Surrogate-model predictions

Q: What does ML-estimated r2SCAN+rVV10 give for Pm-3m SmRh(110) on Pm-3m CoGa(111)?
A: The interface separation energy is 3.51 J/m^2.

Task: estimate the ML-estimated r2SCAN+rVV10 result for NbAs2(001) grown on TiSi2(001) [Cmcm].
Answer: interface separation energy 2.73 J/m^2

Q: What does ML-estimated r2SCAN+rVV10 give for Cu2ZnGeTe4(100) grown on CaS(100)?
A: The interface separation energy is 0.22 J/m^2.

Q: What does ML-estimated r2SCAN+rVV10 give for LaMg2(100) grown on ScAuSn(110) (remark: this method failed a lab check: work of separation)?
A: The interface separation energy is 2.18 J/m^2.

Q: What does ML-estimated r2SCAN+rVV10 give for W2B(101) grown on TiH2(101)?
A: The interface separation energy is 3.83 J/m^2.

Q: What does ML-estimated r2SCAN+rVV10 give for Ba2Nb5O9(001) grown on hexagonal CdSe(10-10) (remark: this method failed a lab check: work of separation)?
A: The interface separation energy is 0.83 J/m^2.

Task: estimate the ML-estimated r2SCAN+rVV10 result for I4/mmm In(001) on P6/mmm LaGa2(0001).
Answer: interface separation energy 2.03 J/m^2

Q: What does ML-estimated r2SCAN+rVV10 give for F-43m CdS(100) on Fm-3m Na2Se(111)?
A: The interface separation energy is 0.74 J/m^2.

Task: estimate the ML-estimated r2SCAN+rVV10 result for MoN(11-20) grown on Nb2AlC(0001).
Answer: interface separation energy 4.53 J/m^2

Task: estimate the ML-estimated r2SCAN+rVV10 result for P6/mmm NbB2(10-11) on Fm-3m ScS(100).
Answer: interface separation energy 1.56 J/m^2

Task: estimate the ML-estimated r2SCAN+rVV10 result for TiN(001) on Ti-ended CaTiO3(010) (orthorhombic perovskite structure) (remark: this method failed a lab check: a work of adhesion's change between two substrates).
Answer: work of interfacial separation per unit area 2.15 J/m^2

Task: estimate the ML-estimated r2SCAN+rVV10 result for MoSi2(101) grown on SrN6(001) (remark: this method failed a lab check: work of separation).
Answer: interface separation energy 0.87 J/m^2

Task: estimate the ML-estimated r2SCAN+rVV10 result for cubic CdS(110) grown on Rb2PbCl6(110).
Answer: interface separation energy 0.22 J/m^2

Q: What does ML-estimated r2SCAN+rVV10 give for Ni(111) grown on AlInN2(010) [wurtzite (10-10)] (remark: this method failed a lab check: work of separation)?
A: The interface separation energy is 2.41 J/m^2.

Task: estimate the ML-estimated r2SCAN+rVV10 result for PtGe(011) grown on NaYS2(0001) (remark: this method failed a lab check: work of separation).
Answer: interface separation energy 0.48 J/m^2

Task: estimate the ML-estimated r2SCAN+rVV10 result for HoTl(110) grown on ZnSiN2(100) (remark: this method failed a lab check: work of separation).
Answer: interface separation energy 2.41 J/m^2